Rough figures, taken from calculations and perturbed at random.

Note that the approximate r2SCAN with HSE06 band edges electron barrier for the Si(100)/Ir2P interface (remark: this method failed its lab check) is about 0.19 eV.
Checked the approximate r2SCAN with hybrid band edges electron barrier for a film of amorphous La0.8Hf0.2O1.6 on 4H-SiC (remark: a learned potential made the glass; this method failed a lab check: barrier for electrons) and got about 0.37 eV.
The approximate r2SCAN+rVV10 with HSE06 band edges result for the electron barrier of the ScAl3(110)/SmSI(0001) interface (remark: this method failed a lab check: a barrier's change between two metals on one substrate; 4f levels left out) is about 0.9 eV.
We consider the BeTe(001)/La5Si3 interface (remark: this method failed its lab check), for which the approximate r2SCAN with HSE06 band edges electron barrier is 1.11 eV.
Property: electron barrier; system: a film of amorphous La0.8Sc0.2O1.09N0.27 on GaN (remark: a learned potential made the glass; this method failed a lab check: barrier for electrons); approximate r2SCAN with hybrid band edges value: about 0.82 eV.
Next is the TiC(100)/monoclinic HfZrO4(001) [ferroelectric hafnia (100)] interface (remark: this method failed a lab check: a barrier's change between two metals on one substrate), where approximate r2SCAN+rVV10 with HSE06 band edges puts the electron barrier at 2.89 eV.
Approximate r2SCAN with HSE06 band edges | NbCr2 on 6H-SiC(000-1) (remark: this method failed its lab check) | electron barrier | about 1.0 eV
Method: approximate r2SCAN+rVV10 with HSE06 band edges; property: electron barrier; structure: the Mo2C(010)/TiO2(101) (P4_2/mnm) interface (remark: this method failed a lab check: a barrier's change between two metals on one substrate); value: about 0.2 eV.
With exchange and correlation described by approximate r2SCAN+rVV10 with HSE06 band edges, the electron barrier for a Co(0001)/CaF2(110) (fluorite type) stack is 4.56 eV.
The approximate r2SCAN+rVV10 with HSE06 band edges electron barrier for the Yb(100)/Ba3SiO5(001) interface (remark: this method failed a lab check: a barrier's change between two metals on one substrate) is 1.4 eV.
[approximate r2SCAN with hybrid band edges] The electron barrier for a film of amorphous TmN0.14O1.29 on Ge (remark: a learned potential made the glass; this method failed its lab check; 4f levels left out) is about 1.75 eV.
Modelling amorphous Hf0.7Al0.3O1.85 on monolayer WSe2 (remark: a learned potential made the glass; this method failed its lab check) with approximate r2SCAN with hybrid band edges, one finds that the electron barrier is about 1.08 eV.
Result for the NdPt2(110)/K2SnCl6(110) interface (remark: this method failed a lab check: a barrier's change between two metals on one substrate; 4f levels left out), approximate r2SCAN+rVV10 with HSE06 band edges level, electron barrier: about 0.64 eV.
For a system consisting of the GaAs(100)/PtCoO2 interface (remark: this method failed its lab check), the approximate r2SCAN with HSE06 band edges electron barrier is 1.42 eV.
